Properties predicted by machine learning.

P-3m1 Cs2PtC2(10-10) on Imma MgB7(010) | ML-r²SCAN+rVV10 with HSE06 band edges | valence band offset ΔEv (positive if lower in MgB7) 0.29 eV
AlVO4 (I-4) | ML-r2SCAN | static εr 4.43
MgMoO4 (P2/c) | ML-r2SCAN | bulk modulus B 132 GPa
AsMg3P7Si4Zn (No. 6) | ML-r²SCANh | optical dielectric constant 7.79